Learned estimates of DFT results

crystal & space group & method & energy of formation including the spin-orbit interaction [eV per atom] \\
\hline
PrYbS₃ & Cmcm & ML-DFT-r2SCAN & -2.22 \\
Ti₄CoIr₅ & P4/mmm & ML-DFT-r2SCAN & -0.77 \\
Mg3PdIn2 & Cmmm & ML-DFT-r2SCAN & -0.34 \\
SrHfSe₃ & Pnma & ML-r2SCAN+rVV10 & -1.90 \\
Co₃BeSi₂ & P2₁2₁2₁ & ML-DFT-r2SCAN & -0.38 \\
RbTl3Br4 & Cmmm & ML-r2SCAN+rVV10 & -1.12 \\
Ba3Au2B & Pnma & ML-DFT-r2SCAN & -0.49 \\
TlCrTeO₆ & P4₂nm & ML-r2SCAN+U & -1.41 \\